ML-r²SCAN+rVV10 with HSE06 band edges predicts that Fm-3m Li2Se(110) on R-3m AgInO2(11-20) has a valence offset (film less substrate) of 0.50 eV.
ML-r²SCAN+rVV10 with HSE06 band edges gives the hexagonal MoTe₂(0001)/monoclinic In₆S₇(100) heterojunction, coincidence cell 2 a valence offset (film less substrate) of -0.09 eV.
ML-r²SCAN+rVV10 with HSE06 band edges gives the cubic Ge(110)/monoclinic BiVO₄(111̄) heterojunction a valence offset (film less substrate) of 2.64 eV.
ML-r²SCAN+rVV10 with HSE06 band edges gives the hexagonal LiNbO₂(0001)/monoclinic SrNb₂O₆(010) heterojunction a valence offset (film less substrate) of 4.10 eV.
ML-r²SCAN+rVV10 with HSE06 band edges predicts that the tetragonal NdOCl(001)/hexagonal MoSe₂(0001) heterojunction (remark: 4f levels left out) has a valence offset (film less substrate) of -2.69 eV.
ML-r²SCAN+rVV10 with HSE06 band edges gives the cubic CaS(100)/cubic Na₂Se(111) heterojunction a valence offset (film less substrate) of -0.24 eV.
ML-r²SCAN+rVV10 with HSE06 band edges gives the orthorhombic PdP₂O₆(010)/tetragonal Sm₂O₂Te(102) heterojunction (remark: 4f levels left out) a valence offset (film less substrate) of -2.49 eV.
ML-r²SCAN+rVV10 with HSE06 band edges gives the trigonal La₂O₂S(0001)/monoclinic BiVO₄(111̄) heterojunction a valence offset (film less substrate) of 0.64 eV.